ML-r2SCAN meta-GGA predicts that Fe₂GeMg₂ [C2/c] has a sunlight absorbed by an opaque piece of 43.5 %.
ML-r2SCAN meta-GGA gives AlC₂SeTa₄ [P6̄m2] a hydrostatic bulk modulus of 196 GPa.
ML-r2SCAN+rVV10 predicts that AgMg(110) deposited on rock salt-structured NaCl(001) (remark: this method failed a lab check) has a contact angle of 138 degrees.
ML-r2SCAN meta-GGA predicts that Pd₃Pt₂Zn₆ [P1̄] has a formation energy with spin-orbit coupling of -0.49 eV/atom.
ML-r2SCAN+rVV10 gives C₁₆H₁₄CoN₄O₂S₂ [P1̄] an elastic constant (C44) of 7.3 GPa.
ML-r2SCANh gives Ca₃Se₄Sn [P4/mmm] a predicted least direct gap of 1.11 eV.
ML-r2SCAN meta-GGA predicts that AuCuSn₃ [P1̄] has an elastic constant (C13) of 54 GPa.
ML-r2SCAN meta-GGA gives Ir₄V₅ [I4/mmm] a size of the spin polarisation at Fermi level of 0.6 %.
ML-r2SCAN meta-GGA predicts that KSrPtTiO6 [P21/m] has a net moment of 0.075 μB/atom.
ML-r2SCAN meta-GGA gives Ge₃HfIr₄Zr₂ [P4̄m2] a reflectance (633 nm) of 44.9 %.
ML-r2SCAN meta-GGA gives AgMg₃Sc₂ [Pmm2] an interband ε2 (1.25 eV) of 22.2.
ML-r2SCAN meta-GGA gives La6Hf2Mg27Ti [P-1] an elastic constant (C11) of 69 GPa.